Surrogate-model predictions for real and hypothetical materials (not simulated directly).

[ML-r²SCAN+rVV10] Rh(001)/Sr-terminated orthorhombic perovskite-type SrHfO3(101) (remark: this method failed a lab check): θ_c = 122 deg